ML estimates for materials that may not exist:

[ML-RPBE] orthorhombic V3C2(0 1 0) surface (Fddd): Ead of Cl using RPBE = -2.04 eV
[ML-r²SCAN] orthorhombic Y2In3Si(0 1 0) surface (Pmm2): specific surface energy = 0.77 J/m2
[ML-r²SCAN with hybrid band edges] a-Hf0.5Ge0.5O1.45N0.36/Ge (remark: a learned potential made the glass; this method failed a lab check): electron tunneling barrier = 1.86 eV
[ML-r²SCAN+rVV10] tetragonal Zn2PBr (I-42d): effective mass of holes = 0.94 mₑ
[ML-r²SCAN+rVV10] orthorhombic Mg15GeSe8S8 (Fmm2) (remark: without LO-TO splitting): highest phonon wavenumber at q = 0 (without LO–TO splitting) = 372 cm-1
[ML-r²SCAN+U] monoclinic Tc5SnO8 (C2): electron effective mass m* = 5.6 mₑ
[ML-r²SCAN] trigonal Th6NpGe3Te3Se3 (P3m1): estimated bandgap energy = 0.00 eV
[ML-r²SCAN+rVV10 with HSE06 band edges] Ba5Sb4(100) (Cmce) on top of HfSiO4(100) (I41/amd): band offset VBM(Ba5Sb4) − VBM(HfSiO4) = 4.54 eV
[ML-r²SCAN] monoclinic Ta2O3 (P21/m): B0 = 226 GPa
[ML-r²SCAN] Mn6CoPd (P4/mmm), (201) surface: specific surface energy = 1.88 J/m2
[ML-r²SCAN] Sr15In4As12P8 (C2/m), (131) surface, from the bulk band edges: valence band maximum below the vacuum level = 3.67 eV
[ML-HSE06 + spin-orbit coupling] junction between In0.75Ga0.25P and AlAs0.6875Sb0.3125 on a (001) Si0.75Ge0.25 substrate (remark: this method failed a lab check): band offset CBM(AlAs0.6875Sb0.3125) − CBM(In0.75Ga0.25P) = -0.01 eV